According to ML-r2SCAN+U and HSE06, F3S (space group No. 167) has a low-frequency dielectric constant of 5.9. According to ML-HSE06, Cl on O's site in MoO3 (space group Pna21) (remark: further charges may be stable) has an E(+/0) - E_VBM of 2.7 eV.